# Learned estimates of DFT results for possibly hypothetical materials

* Rb8Fe2O7 (space group #14), at 300 K: ML-r²SCAN+U isotopically pure lattice thermal conductivity 0.71 W/(m K)
* LiAuS (space group #70), at 300 K: ML-r2SCAN isotopically pure lattice thermal conductivity 1.70 W/(m K)
* Sr2Si3O8 (space group #12): ML-r2SCAN mean lattice thermal conductivity with one isotope of each element at 300 K by the Boltzmann equation in r2SCAN 3.9 W/(m K)
* Ba2Sn3Bi4PbS14 (space group #63), at 300 K: ML-r²SCAN+rVV10 isotopically pure lattice thermal conductivity 0.75 W/(m K)
* MoBr2 (space group R-3): ML-r²SCAN+rVV10 mean lattice thermal conductivity with one isotope of each element at 300 K by the Boltzmann equation in r2SCAN 1.69 W/(m K)
* antifluorite dimagnesium plumbide, temperature: 300: ML-r²SCAN+rVV10 mean lattice thermal conductivity with one isotope of each element at 300 K by the Boltzmann equation in r2SCAN 7.2 W/(m K)
* Lu3SbO3 (space group #12), at 300 K: ML-r2SCAN isotopically pure lattice thermal conductivity 2.04 W/(m K)
* Mg9Al13P3N24 (space group #164), at 300 K: ML-r2SCAN isotopically pure lattice thermal conductivity 33 W/(m K)
* Y2BiScS6 (space group #73), temperature: 300: ML-r2SCAN mean lattice thermal conductivity with one isotope of each element at 300 K by the Boltzmann equation in r2SCAN 2.59 W/(m K)
* Ba7SrGe8O24 (space group #2), temperature: 300: ML-r2SCAN mean lattice thermal conductivity with one isotope of each element at 300 K by the Boltzmann equation in r2SCAN 1.19 W/(m K)
* Al2Ag4O9 (space group #165), at 300 K: ML-r2SCAN isotopically pure lattice thermal conductivity 13.7 W/(m K)
* langasite-type La3Ga5SnO14, at 300 K: ML-r2SCAN isotopically pure lattice thermal conductivity 1.21 W/(m K)